Compound  Space group  System  Theory  Remark  Result
As$_2$SSe$_2$  C2/m  -  ML-r2SCAN+rVV10 and r2SCAN  -  total IR intensity 2767 km/mol
ZnSi$_6$Ag$_9$W$_5$  P4/mmm  -  ML-DFT (r2SCAN)  -  v$_l$ 4.52 km s⁻¹
cubic BaZrO$_3$(100) with a tetragonal HfO$_2$(001) overlayer  -  -  ML-r2SCAN+rVV10  -  interface dipole 1.40 eV
GdRa$_2$GeO$_6$  Fm-3m  -  ML-DFT (r2SCAN)  -  volume-normalized absorption cross section of a small nanosphere in water (700–1350 nm) 12.9 μm²/μm³
amorphous Zr41Si25B18Ca16 oxide  -  -  ML-r2SCAN with HSE06's shift  a learned potential made the glass; this method failed a lab check  real part of the refractive index at 633 nm 1.838
neodymium molybdenum nitride NdMoN$_3$  R3c  at 300 K  ML-DFT (r2SCAN)  -  phonon frequency at which cumulative κ$_{lat}$ reaches 90% of the total 248 cm⁻¹
Ac$_2$SSe$_2$  P-3m1  -  ML-r2SCAN+rVV10  -  m$_e$* along c 0.74 mₑ
WBi$_2$Cu$_3$V$_2$O$_{13}$  P1  at 300 K  ML-r2SCAN+U  -  median lifetime of the phonons responsible for heat conduction 6.7 ps
AgPtRhF6  P312  -  ML-r2SCAN+U and HSE06  -  max. longitudinal piezo coefficient d 4.7 pC/N
Sr6La2Ge3SO14  P-1  -  ML-DFT (r2SCAN)  -  average LO phonon energy 46.3 meV
Mn-Hf-In compound MnHfIn$_2$  Fm-3m  -  ML-DFT (r2SCAN)  -  visible light transmittance of a 10 nm film 25.8 %
palladium iron indium oxide Pd$_2$FeInO$_4$  P-3m1  -  ML-r2SCAN+U  -  Weiss constant θ -16 K
Li$_4$Zr$_2$F$_2$  P6$_3$/mmc  -  ML-rev-vdW-DF2  -  magnetic moment 0.000 μ_B/atom
potassium silver tantalum selenide KAg$_2$TaSe$_4$  Ama2  -  ML-DFT (r2SCAN)  -  energy harvesting figure of merit in the optimum orientation 1.39 GPa
tin niobium germanide SnNb$_2$Ge$_2$  P4/mbm  -  ML-DFT (r2SCAN)  -  optical reflectivity R at 550 nm 51.8 %
Bi$_{2}$AlK$_{3}$  Ibam  -  ML-r2SCAN+rVV10 shifted to the HSE06 gap  -  photon energy at which the direct absorption coefficient reaches 1 μm⁻¹ 0.87 eV
cesium niobium bromide Cs$_3$Nb$_2$Br$_9$  P6$_3$/mmc  -  ML-r2SCAN+rVV10 shifted to the HSE06 gap  -  theoretical maximum power conversion efficiency of a 0.5 μm thick solar cell from direct absorption 22.4 %
cesium zinc neptunium oxide CsZnNpO$_4$  I4mm  -  ML-r2SCAN shifted to the HSE06 gap  -  photon energy at which the direct absorption coefficient reaches 10 μm⁻¹ 4.51 eV
NpSc$_2$Li$_2$KSe$_6$  P-3m1  -  ML-DFT (r2SCAN)  -  largest atomic magnetic moment 3.57 μ_B
strontium indium gallium telluride Sr$_4$InGa$_3$Te$_{10}$  Cc  -  ML-r2SCAN+U  -  electron effective mass for density of states calculations 1.13 mₑ
InRbFr$_{2}$F$_{6}$  Pm  -  ML-r2SCAN+U shifted to the HSE06 gap  -  Δn(λ → ∞) 0.0030
platinum zinc silicide Pt$_6$Zn$_2$Si  Pmn2$_1$  -  ML-DFT (r2SCAN)  -  worst-axis ρ$_{0λ}$ 24.5 ×10⁻¹⁶ Ω m²
Fe-Cu-Ni-Sn compound FeCu$_4$Ni$_3$Sn$_8$  Fm-3m  -  ML-DFT (r2SCAN)  -  magnetic moment 0.001 μ_B/atom
Rh2Sn  Pnma  -  ML-DFT (r2SCAN)  -  imaginary part of the dielectric function at 633 nm 23.8